ML-r²SCAN gives a neutral tantalum vacancy defect in Zn3Ta2N3 [R-3m] (in the tantalum-rich limit) a formation enthalpy of 2.76 eV.